These calculated values have been blurred a little, so none is exact

formula	symmetry	system	theory	remark	result
diamond	-	Ge_C–V_C complex in charge state -2	approximate r2SCAN	-	diffusion barrier (in all three dimensions) 7.94 eV
Al2O3	C2/m	Cl migration by the interstitial mechanism, θ-phase, charge -1	approximate r2SCAN	-	migration barrier (along [0 1 0]) 0.34 eV
Y2O3	-	interstitial F with charge -1, bixbyite	approximate HSE06	-	hopping barrier for long-range diffusion (in all three dimensions) 1.85 eV
Rh	Fm-3m	Cu_Rh with a neighbouring V_Rh, fcc	approximate r2SCAN	-	migration barrier (in all three dimensions) 1.17 eV
Y3Al5O12	-	mobile interstitial Cl, q = +1, garnet	approximate r2SCAN	-	kinetic barrier to long-range diffusion (in all three dimensions) 1.97 eV
ZnSe	F-43m	Ru interstitial carrying total charge 0, zinc-blende, unpaired electrons: 2	approximate r2SCAN	-	migration barrier (in all three dimensions) 0.82 eV
Ru	P63/mmc	C migration by the interstitial mechanism, hcp	approximate r2SCAN	-	migration barrier (along [0 0 1]) 1.46 eV
wurtzite BeO	-	Br_i [-1]	approximate r2SCAN	-	hopping barrier for long-range diffusion (in all three dimensions) 3.07 eV
TiO2	I41/amd	Ga_Ti + V_Ti complex [-5], anatase	approximate HSE06	The guest and the vacancy have formal charges of one sign, so they may repel, and be kept together only by the definition	kinetic barrier to long-range diffusion (along [0 1 0]) 2.53 eV
WSe2	P63/mmc	O_int with charge 0, bulk 2H	approximate r2SCAN	-	migration barrier (within the (0 0 1) plane) 1.8 eV
hafnon, HfSiO4	-	Au in interstitial configuration carrying total charge -1	approximate r2SCAN	-	energy barrier for diffusion (excluding formation) (along [0 0 1]) 0.56 eV
GaAs	F-43m	W_int(+2), zinc-blende, unpaired electrons: 2	approximate HSE06	The search reached its limit of time before it had tried every likely hop, so a lower path is likelier than usual; If the spin changes on the way, to 4 unpaired electrons, the barrier in r2SCAN could be as low as 1.17 eV; If the spin changes on the way, to 4 unpaired electrons, the barrier in HSE06 could be as low as 1.24 eV	activation energy for migration (in all three dimensions) 1.25 eV